Output of a DFT surrogate (not simulated directly).

formula; method; remark; refractive index at 633 nm
glassy (GeO2)0.56(HfO2)0.28(SiO2)0.16; ML-r2SCAN with HSE06's shift; "a learned potential made the glass; this method failed a lab check"; 1.747
glassy (Bi2O3)0.266(ZrO2)0.405(WO3)0.177(TeO2)0.152; ML-r2SCAN with HSE06's shift; "a learned potential made the glass; this method failed a lab check"; 2.211